Approximate values: calculated results with some random noise added.

What does approximate HSE06+SOC give for the electron barrier from the first layer into the second of In0.125Al0.4375Ga0.4375N/In0.1875Al0.8125N on GaN(0001)? 0.31 eV.
We consider the junction between InAs and In$_{0.5625}$Al$_{0.4375}$P$_{0.375}$Sb$_{0.625}$ on GaSb(001), for which the approximate HSE06+SOC electron barrier from the first layer into the second is 0.9 eV.
With the approximate HSE06+SOC functional, the electron barrier from the first layer into the second for the junction between Hg$_{0.3125}$Cd$_{0.4375}$Mg$_{0.25}$S and ZnMgS (Zn content 18.75%) on GaAs(001) works out to 1.49 eV.
The table lists the approximate dielectric-dependent hybrid+SOC electron barrier from the first layer into the second for the junction between Sr$_{0.5}$Pb$_{0.5}$HfO$_3$ and BaZr$_{0.25}$Ti$_{0.75}$O$_3$ on Sr$_{0.5}$Pb$_{0.5}$HfO$_3$(001) (remark: this method failed a lab check: barrier for electrons) as about -1.45 eV.
Approximate dielectric-dependent hybrid+SOC puts the electron barrier from the first layer into the second for SrZr0.5Ti0.5O3/KNbO3 on SrZr0.5Ti0.5O3(001) (remark: this method failed a lab check: barrier for electrons) at -1.8 eV.
We consider the junction between MgS$_{0.5}$Se$_{0.4375}$Te$_{0.0625}$ and Zn$_{0.875}$Mg$_{0.125}$S$_{0.1875}$Se$_{0.8125}$ on GaAs(001), for which the approximate HSE06+SOC electron barrier from the first layer into the second is about -0.4 eV.
The approximate HSE06+SOC data give the electron barrier from the first layer into the second for In0.875Al0.125P/In0.75Ga0.25P on InP(110) as about -0.2 eV.
For the junction between In$_{0.375}$Al$_{0.375}$Ga$_{0.25}$As$_{0.8125}$P$_{0.1875}$ and InP on InP(001), the approximate HSE06+SOC electron barrier from the first layer into the second is about -0.20 eV.
According to approximate HSE06+SOC, the electron barrier from the first layer into the second for the junction between ZnSTe (Te content 68.75%) and InP on InP(110) (remark: this method failed a lab check: barrier for electrons) equals about -0.7 eV.
